# Values estimated by a neural network for possibly hypothetical materials (not calculations)

| crystal | symmetry | functional | estimated band gap [eV] |
|---|---|---|---|
| hexagonal Hf13P3C7N3 | P6_3/mmc | ML-r²SCAN | 0.0 |
| rhombohedral K2HgCr2O8 | R-3m | ML-r²SCAN | 2.5 |
| cubic Ca6SbO8 | Fm-3m | ML-r²SCAN | 0.0 |
| Sr5CTe3 | Cmmm | ML-PBEsol | 0.1 |
| tetragonal CaPtGa3 | I4mm | ML-r²SCAN | 0.0 |
| triclinic Mo18H28F6O6Zn | P-1 | ML-r2SCAN+rVV10 | 1.6 |
| monoclinic Hf6SiSbRu | Pm | ML-r²SCAN | 0.0 |
| Mn3O5 | C2/c | ML-r2SCANh | 1.6 |
| orthorhombic Ba3NaAl3In28Ge | Pnma | ML-r2SCAN+rVV10 | 0.0 |
| rhombohedral Ca3Hf10Zr5N16 | R-3m | ML-r²SCAN | 0.0 |
| trigonal Mn3Se2Te4 | P3m1 | ML-r2SCAN+rVV10 | 0.0 |
| InRuSb2Te6 | P63mc | ML-r²SCAN | 0.0 |
| triclinic K6Rb3Ag3SnS7 | P1 | ML-r2SCAN+rVV10 | 2.2 |
| Ca2MgGeB2O12 | C2/c | ML-r2SCAN+U | 4.0 |
| monoclinic YHf7Ga4N5 | P2 | ML-revTPSS | 0.0 |
| monoclinic Zr5O2N5 | Cm | ML-r²SCAN | 0.0 |